Machine-learning estimates, not calculations

We ran ML-predicted r2SCAN+rVV10 on cubic PbS (100)/orthorhombic PdP2O6 (010) and found that its work of separation W_sep is 0.55 J m⁻².
When orthorhombic W2C (101)/cubic AcH2 (111) is calculated with ML-predicted r2SCAN+rVV10, the work of separation W_sep is 2.58 J m⁻².
We ran ML-predicted r2SCAN+rVV10 on B2 TiRe (110)/tetragonal SnO2 (110) (remark: this method failed a lab check: work of separation) and found that its work of separation W_sep is 3.07 J m⁻².
We ran ML-predicted r2SCAN+rVV10 on cubic HfO2 (111)/cubic BeSe (111)A and found that its work of separation W_sep is 1.82 J m⁻².
When Fd-3m C(111) on F-43m ScPtSb(110) is calculated with ML-predicted r2SCAN+rVV10, the work of separation W_sep is 3.42 J m⁻².
When tetragonal Mo3B2 (110)/cubic FeSi (110) is calculated with ML-predicted r2SCAN+rVV10 (remark: this method failed a lab check: work of separation), the work of separation W_sep is 5.03 J m⁻².
When rhombohedral CuAlO2 (01-12)/tetragonal PrOCl (001) is calculated with ML-predicted r2SCAN+rVV10, the work of separation W_sep is 0.43 J m⁻².
When hexagonal NbN (10-11)/tetragonal SnO2 (101) is calculated with ML-predicted r2SCAN+rVV10 (remark: this method failed a lab check: work of separation), the work of separation W_sep is 4.11 J m⁻².
When Cmcm VB(010) on P-4m2 HgCdTe2(001) [zincblende (100)] is calculated with ML-predicted r2SCAN+rVV10 (remark: this method failed a lab check: work of separation), the work of separation W_sep is 2.26 J m⁻².
When cubic Co2MnSi (110)/half-Heusler YPtSb (110) is calculated with ML-predicted r2SCAN+rVV10 (remark: this method failed a lab check: work of separation), the work of separation W_sep is 2.56 J m⁻².
We ran ML-predicted r2SCAN+rVV10 on cubic LaMg2 (111)/fcc Pt (111) and found that its work of separation W_sep is 4.31 J m⁻².
When MAX-phase Ti2AlN (10-10)/hexagonal Be (0001) is calculated with ML-predicted r2SCAN+rVV10, the work of separation W_sep is 2.08 J m⁻².
We ran ML-predicted r2SCAN+rVV10 on tetragonal FeNi (101)/orthorhombic Cu3Ge (100) and found that its work of separation W_sep is 3.68 J m⁻².
We ran ML-predicted r2SCAN+rVV10 on tetragonal TiAl (101)/orthorhombic Na2PtO2 (011) (remark: this method failed a lab check: work of separation) and found that its work of separation W_sep is 0.83 J m⁻².
We ran ML-predicted r2SCAN+rVV10 on hexagonal BaAgSb (0001)/cubic Ge (111) and found that its work of separation W_sep is 0.91 J m⁻².
When Cmcm CaTi2O4(021) on P6/mmm ScB2(0001) is calculated with ML-predicted r2SCAN+rVV10, the work of separation W_sep is 4.5 J m⁻².
When δ-Ni2Si (001)/orthorhombic PdSi (011) is calculated with ML-predicted r2SCAN+rVV10, the work of separation W_sep is 2.87 J m⁻².
When orthorhombic PtGe (101)/orthorhombic BaZnF4 (110) is calculated with ML-predicted r2SCAN+rVV10 (remark: this method failed a lab check: work of separation), the work of separation W_sep is 0.5 J m⁻².
When cubic LaPd3 (111)/monoclinic InGa3N4 (010) [wurtzite (11-20)] is calculated with ML-predicted r2SCAN+rVV10 (remark: this method failed a lab check: work of separation), the work of separation W_sep is 2.09 J m⁻².
When B2 TbMg (110)/tetragonal BaTiO3 (100) is calculated with ML-predicted r2SCAN+rVV10 (remark: this method failed a lab check: work of separation), the work of separation W_sep is 2.51 J m⁻².
We ran ML-predicted r2SCAN+rVV10 on cubic SrHg (111)/cubic YPt3 (111) and found that its work of separation W_sep is 2.5 J m⁻².
We ran ML-predicted r2SCAN+rVV10 on Pm-3m YPt3(100) on I4/mmm Ba2ZnN2(001) (remark: this method failed a lab check: work of separation) and found that its work of separation W_sep is 2.26 J m⁻².
When hexagonal WC (11-20)/tetragonal Ta5Si3 (110) is calculated with ML-predicted r2SCAN+rVV10, the work of separation W_sep is 4.82 J m⁻².
We ran ML-predicted r2SCAN+rVV10 on cubic YZn (111)/cubic TmAu (100) and found that its work of separation W_sep is 2.79 J m⁻².